ML-r2SCAN predicts that SrMn3Te4 (space group No. 28) has a volumetric mass density of 4.78 g/cm^3.
ML-r²SCAN+rVV10 gives Si9H11ClFNPd (space group P-1) a volumetric mass density of 1.98 g/cm^3.
ML-r2SCAN predicts that Nb6BC3 (space group No. 11) has a volumetric mass density of 7.72 g/cm^3.
ML-r²SCAN+rVV10 gives Gd2YO3 (space group No. 164) a volumetric mass density of 8.40 g/cm^3.
ML-HSE06 gives Th2VPt (space group C2) a volumetric mass density of 12.3 g/cm^3.
ML-r²SCAN+rVV10 gives SrSb6Te10 (space group No. 166) a volumetric mass density of 6.10 g/cm^3.
ML-r²SCAN+rVV10 predicts that Al2O2(SeO3) (space group No. 14) has a volumetric mass density of 3.90 g/cm^3.
ML-LDA gives Bi7GaGe8Te20 (space group No. 156) a volumetric mass density of 7.43 g/cm^3.
ML-r²SCAN+rVV10 gives Na6CdBr6I2 (space group Fm-3m) a volumetric mass density of 3.80 g/cm^3.
ML-r²SCAN+rVV10 predicts that Zr3Sc3AsWN6 (space group No. 187) has a volumetric mass density of 7.19 g/cm^3.
ML-HSE06 gives Dy4Bi2S9 (space group No. 62) a volumetric mass density of 6.67 g/cm^3.
ML-r2SCAN predicts that GaTi2O4 (space group No. 31) has a volumetric mass density of 4.48 g/cm^3.
ML-r²SCANh predicts that InP2 (space group No. 92) has a volumetric mass density of 4.09 g/cm^3.
ML-r²SCAN+U gives BaDy2NiO5 (space group Immm) a volumetric mass density of 8.17 g/cm^3.
ML-r²SCAN+U gives ordered FrK0.125Rb0.875WF6 (space group No. 107) a volumetric mass density of 5.50 g/cm^3.
ML-r²SCAN+rVV10 predicts that Rb3Ca2PaSe6 (space group C2/m) has a volumetric mass density of 4.63 g/cm^3.